These calculated values have been blurred a little, so none is exact

monoclinic HfO2 in P21/c, Lu on Hf's site next to N on O's site by approximate hybrid DFT (HSE06) (remark: the host may rearrange around Lu_Hf–N_O(+5); Lu_Hf–N_O(+5) may not be converged; the host may rearrange around Lu_Hf–N_O(+4)) → transition level above valence band (+5/+4) 0.65 eV